# A fitted model's guesses for real and hypothetical materials (not first-principles results)

Compound  Symmetry  Method  Result
trigonal RbAgZrCl6  P-31c, no. 163  ML-r²SCAN  ε_elec from r2SCAN 2.94
orthorhombic CuCoGeS4  Imma, no. 74  ML-r2SCAN and r2SCAN+rVV10  high-frequency dielectric constant 12.8
triclinic NiSrMn2O6  P1, no. 1  ML-r2SCAN+U and HSE06  high-frequency dielectric constant 5.31
MgBi4Te7  P1  ML-HSEsol  high-frequency dielectric constant 20.2
tetragonal NaClO4  I4_1/a, no. 88  ML-HSE06  high-frequency dielectric constant 2.27
orthorhombic Ag2SiO3  Cmc2_1, no. 36  ML-HSE06  high-frequency dielectric constant 3.71
Al6ZnCdAg3P3S8  Pm  ML-r²SCAN  ε_elec from r2SCAN 5.84
trigonal Fr3ICl2  P-3m1, no. 164  ML-r²SCAN  ε_elec from r2SCAN 2.60